Estimated by a model fitted to DFT

Formula & System & Functional & Remark & Transition level above valence band (0/-1) [eV] \\
\hline
baddeleyite-type HfO$_2$ & nearest-neighbor $\mathrm{S_{O}}$–$\mathrm{Na_{i}}$ pair & ML-estimated hybrid DFT (HSE06) & shallow levels aren't counted & 5.34 \\